| crystal | space group | functional | predicted band gap [eV] |
|---|---|---|---|
| C4H12CuN8 | P-1, triclinic | ML-HSE | 3.50 |
| AuP2Rb5 | P63/mmc, hexagonal | ML-HSE | 0.86 |
| O2Rb | Immm, orthorhombic | ML-HSE | 1.93 |
| Cd2GaIn2O8Sc | C2/m, monoclinic | ML-HSE | 2.91 |
| C6H8BKN4 | P1, triclinic | ML-DD-r²SCANH with spin-orbit coupling | 8.38 |
| Lu2Pt2O7 | Fd-3m | ML-DD-r²SCANH with spin-orbit coupling | 3.56 |
| B2MoO6 | P1, triclinic | ML-HSE | 4.08 |
| AgCl2Ge6H8N2 | C2/m, monoclinic | ML-HSE | 2.20 |
| Co3F30Tl10V2 | I4/mcm, tetragonal | ML-HSE | 1.84 |
| Ag18CrN6O18Se5 | P3, trigonal | ML-HSE | 1.21 |
| Al2As3Ga2Sb | Cmc21, orthorhombic | ML-HSE | 1.51 |
| AsNaTe2Y2 | P-3m1, trigonal | ML-HSE | 0.84 |
| Br2I6Li7MoS | P-3m1, trigonal | ML-GW (G0W0 from r²SCAN) | 3.78 |
| NiPaRbSe3 | Cmcm, orthorhombic | ML-GW (G0W0 from r²SCAN) | 1.04 |
| KO2Sc | Pna21, orthorhombic | ML-HSE | 5.33 |
| Mg2RuCl6 | C2/m | ML-G0W0 with spin-orbit coupling | 4.24 |
| Ac6Ba6IrN6 | C2/m, monoclinic | ML-HSE | 0.00 |
| CaO6S2 | R3, rhombohedral | ML-HSE | 7.10 |
| La5Cu5O13 | R-3c | ML-HSE | 0.00 |
| Br8Gd3K2Y | P-1, triclinic | ML-HSE | 0.92 |
| CsF6RbTe | P3, trigonal | ML-HSE | 6.22 |
| Li2NbO4Ta | Amm2, orthorhombic | ML-HSE06 with spin-orbit coupling | 2.28 |
| PbI3 | C2 | ML-HSE | 2.24 |
| Ir2Pd3S8 | C2/m, monoclinic | ML-HSE | 0.31 |